Estimates for ideal, clean interfaces

Pt (111) deposited on FeBO3 (10-14) was studied in ML-r2SCAN+rVV10 (remark: this method failed a lab check: work of separation), where its work of separation equals 1.08 J/m2.
Within ML-r2SCAN+rVV10, P-6m2 LiPd(10-10) on P-4m2 AlInP2(001) [zincblende (100)] (remark: this method failed a lab check: work of separation) is found to have a work of separation of 2.19 J/m2.
Within ML-r2SCAN+rVV10, AcH2 (111) deposited on TmMg (100) is found to have a work of separation of 1.63 J/m2.
Within ML-r2SCAN+rVV10, Fd-3m LaRu2(110) on R3m MoS2(0001) (remark: this method failed a lab check: work of separation) is found to have a work of separation of 1.64 J/m2.
Sb (0001) deposited on PtCoO2 (0001) was studied in ML-r2SCAN+rVV10, where its work of separation equals 3.01 J/m2.
Within ML-r2SCAN+rVV10, BP (110) deposited on LiO (10-12) is found to have a work of separation of 3.65 J/m2.
Within ML-r2SCAN+rVV10, MoSe2 (0001) deposited on LaRhO3 (110) is found to have a work of separation of 0.75 J/m2.
TaB (010) deposited on Y2Si2O7 (010) was studied in ML-r2SCAN+rVV10 (remark: this method failed a lab check: work of separation), where its work of separation equals 2.16 J/m2.
Within ML-r2SCAN+rVV10, MgCl2 (0001) deposited on BiPO4 (10-10) is found to have a work of separation of 0.15 J/m2.
Within ML-r2SCAN+rVV10, Pd (110) deposited on YF3 (101) (remark: this method failed a lab check: work of separation) is found to have a work of separation of 0.54 J/m2.
Within ML-r2SCAN+rVV10, Pm-3m NiAl(111) on Pm-3m SrMg(111) is found to have a work of separation of 2.48 J/m2.
Within ML-r2SCAN+rVV10, Ni3Sn4 (100) deposited on YB12 (100) is found to have a work of separation of 2.62 J/m2.
In (110) deposited on GaPO4 (10-12) was studied in ML-r2SCAN+rVV10 (remark: this method failed a lab check: work of separation), where its work of separation equals 1.18 J/m2.
Within ML-r2SCAN+rVV10, Nb3Au (111) deposited on SrZn2P2 (0001) (remark: this method failed a lab check: work of separation) is found to have a work of separation of 2.91 J/m2.
HfSe3 (001) deposited on ZnGa2Se4 (100) was studied in ML-r2SCAN+rVV10, where its work of separation equals 0.19 J/m2.
W2B (101) deposited on Ni2In3 (0001) was studied in ML-r2SCAN+rVV10, where its work of separation equals 3.02 J/m2.
P-3m1 PtSe2(0001) on P4/nmm TmOI(001) was studied in ML-r2SCAN+rVV10 (remark: this method failed a lab check: work of separation), where its work of separation equals 0.25 J/m2.
Within ML-r2SCAN+rVV10, PrCd (110) deposited on LaSn3 (110) is found to have a work of separation of 1.79 J/m2.
SrCN2 (11-20) deposited on SrZn2P2 (10-11) was studied in ML-r2SCAN+rVV10, where its work of separation equals 0.71 J/m2.
Within ML-r2SCAN+rVV10, ThTe (110) deposited on CuAl (11-2) is found to have a work of separation of 1.82 J/m2.
Within ML-r2SCAN+rVV10, Cmcm NiB(111) on I-4 ZnAl2Te4(100) (remark: this method failed a lab check: work of separation) is found to have a work of separation of 0.29 J/m2.
Within ML-r2SCAN+rVV10, CoSi2 (111) deposited on YGa2 (0001) is found to have a work of separation of 2.8 J/m2.
Within ML-r2SCAN+rVV10, BaAg2 (011) deposited on HfSiS (001) is found to have a work of separation of 0.81 J/m2.
MoN (11-20) deposited on LaRh (010) was studied in ML-r2SCAN+rVV10, where its work of separation equals 2.66 J/m2.